Nb3GeSe6 (Pnma)
functional: ML-HSE
estimated band gap: 0.00 eV

hexagonal WSe2 (0001) covered by monoclinic Zn2V2O7 (110), fit 2
functional: ML-r2SCAN+rVV10 with HSE06 band edges
valence offset (film less substrate): -2.98 eV

BaLa2O4 (Fd-3m), B on O's site
functional: ML-HSE
remark: further charges may be stable
transition level above valence band (0/-1): 3.56 eV

Mg30NiFeO32 (Pmmm), at 300 K
functional: ML-r2SCAN+U
isotopically pure lattice thermal conductivity: 32.4 W/(m K)

Ca2B8Ir6Se12O (Cmc21)
functional: ML-r²SCAN
mean linear thermal expansion at 300 K: 6.3 ppm/K

rhombohedral Bi (0001) on wurtz-stannite Cu2ZnSiS4 (110)
functional: ML-r2SCAN+rVV10 with HSE06 band edges
remark: this method failed a lab check
electron barrier: 1.61 eV

interface of MgZnO (Mg fraction 0.25) with AlGaN (Al fraction 0.25) on ZnO(0001)
functional: ML-HSE06+SOC
remark: this method failed a lab check
electron barrier from the first layer into the second: 0.24 eV

hafnium germanide (Hf2Ge) (P-62m), (10-11) face
functional: ML-r²SCAN
work function: 3.66 eV

barium lutetium tungsten oxide (Ba2LuWO6) (Fdd2)
functional: ML-r2SCAN+U
hole mass: 3.9 m_e

interface of InGaAs (In fraction 0.5625) with InAlAs (In fraction 0.125) on GaSb(001)
functional: ML-HSE06+SOC
remark: this method failed a lab check
hole barrier from the first layer into the second: 0.29 eV

Ta-Mn-Ni-Sn compound Ta6Mn9Ni21Sn2 (R3)
functional: ML-r²SCAN
estimated band gap: 0.00 eV

SiO2 with a crystalline Nb3TaN4 metal gate
functional: ML-r²SCAN
remark: a learned potential made the glass; this method failed a lab check
effective work function: 4.70 eV